ordered MnPdSrSn0.5Ge0.5 [R-3m, No. 166], (01-18) facet by ML-RPBE => carbon adsorption energy calculated with the RPBE functional 2.89 eV
Al0.8125Ga0.1875As0.9375P0.0625/In0.6875Ga0.3125As0.6875Sb0.3125 heterojunction (substrate: GaSb(001)) by ML-HSE06 + SOC (remark: this method failed a lab check) => band offset VBM(Al0.8125Ga0.1875As0.9375P0.0625) − VBM(In0.6875Ga0.3125As0.6875Sb0.3125) -0.37 eV
Zn2CuO2Br2 [I4/mmm, No. 139] by ML-r2SCAN+rVV10 (remark: without LO-TO splitting) => top zone-centre optical mode 593 cm^-1
Zn0.5Cd0.5Se0.5Te0.5/In0.375Al0.625As0.25Sb0.75 heterojunction (substrate: In0.25Al0.75As(001)) by ML-HSE06 + SOC (remark: this method failed a lab check) => band offset VBM(Zn0.5Cd0.5Se0.5Te0.5) − VBM(In0.375Al0.625As0.25Sb0.75) -0.86 eV
Rb2Ba16Sr3Al2Te23 [P4/mmm, No. 123] by ML-r2SCAN+rVV10 => heat of formation -1.85 eV atom⁻¹
amorphous Co83B11Ga6 by ML-r2SCAN (remark: a learned potential made the glass) => density 8.58 g/cm³
CaMgO2 [Pmn21, No. 31] by ML-HSE06 => high-frequency dielectric constant 3.18
ordered Ba0.25Sr0.75GeO3 [R-3m, No. 166] by ML-HSE06, on the structure from r2SCAN+U => high-frequency dielectric constant 3.89
NaBaScS3 [C2/m, No. 12] by ML-G0W0 with spin-orbit coupling => predicted band gap 3.15 eV
TiH2 on AlN(000-1) by ML-r2SCAN => interfacial energy σ 1.48 J/m²
Ag(001) on an YAlO3(001) substrate by ML-r2SCAN+rVV10 (remark: this method failed a lab check) => work of separation 0.90 J/m²
NaZr22N22 [P4/mmm, No. 123] by ML-r2SCAN => heat of formation -1.87 eV atom⁻¹
ScSiSe3 [R-3, No. 148], F on the Se site (FSe) by ML-DD-RSH-CAM (remark: further charges may be stable) => ε(0/+1) − Ev 2.04 eV
SiTiSb2 [P-3m1, No. 164], (01-12) facet by an ML model of the study of adsorption in HSE06+D4 (starting from r2SCAN's structures) => ΔE_F* (HSE06+D4) -1.68 eV
MgNb6O16 [Pm, No. 6], (011) facet by an ML model of the study of adsorption in HSE06+D4 (starting from r2SCAN's structures) => adsorption energy E_ads of OH calculated using HSE06 with the D4 dispersion correction 1.39 eV
Zr(0001) on a CeO2(111) substrate by ML-r2SCAN+rVV10 with HSE06 band edges => φBn 0.68 eV
LaZnGaAl2 [I-4m2, No. 119], (001) facet by ML-r2SCAN => surface energy 1.16 J/m²
amorphous Al2O3-SiO2-K2O-CaO (molar ratio 24.6:43.7:16.2:15.5) by ML-r2SCAN+rVV10 (remark: a learned potential made the glass) => elastic modulus 58 GPa
Sc3MgHf2 [P4/mmm, No. 123] by ML-r2SCAN => plasma frequency ωp 2.86 eV
C8H13NO2 [P21, No. 4] by ML-r2SCAN, averaged at 300 K, over all directions => avg. mh* 10.1 m_0
GeSe2 [P21/c, No. 14], Sb on the Ge site (SbGe) by ML-HSE06 (remark: further charges may be stable) => ε(0/+1) − Ev 1.19 eV
In0.8125Ga0.1875As/Hg0.125Cd0.875S0.125Te0.875 on ZnTe(110) by ML-HSE06 + SOC (remark: this method failed a lab check) => band offset CBM(Hg0.125Cd0.875S0.125Te0.875) − CBM(In0.8125Ga0.1875As) 0.84 eV
ordered ScRh2In0.5Al0.5 [P4/mmm, No. 123] by ML-HSE06 => predicted band gap 0.00 eV
amorphous SiO2-Y2O3-MgO (molar ratio 58.6:27.4:14) by ML-r2SCAN (remark: a learned potential made the glass) => predicted band gap including tail states 4.58 eV
La4Hf3O12 [Aea2, No. 41], (111) facet by ML-r2SCAN => surface energy 1.06 J/m²
Na2ZnF6 [P21/c, No. 14] by ML-r2SCAN => heat of formation -2.22 eV atom⁻¹
P63mc CdSe(10-10) covered by I4/mmm SnF4(001) by ML-r2SCAN+rVV10 (remark: this method failed a lab check) => work of separation 0.24 J/m²
Pd alloyed with Na (T = 700 K) by ML-r2SCAN => ΔG_seg at grain boundaries -0.22 eV
AuGa2 on AlGaN2(0001) by ML-r2SCAN with HSE06 band edges (remark: this method failed a lab check) => φBn 1.61 eV
LaAc3Fe2Ga2O12 [R32, No. 155], La on the Ga site (LaGa) by ML-HSE06 (remark: further charges may be stable) => ε(-1/0) − Ev 3.96 eV
W2MoCr [P4/mmm, No. 123], (101) facet by ML-r2SCAN => workfunction 4.09 eV
Zn3Mo2O9 [P21/m, No. 11], W on the Mo site (WMo) by ML-r2SCAN with HSE06 band edges (remark: further charges may be stable) => ε(-1/0) − Ev 4.14 eV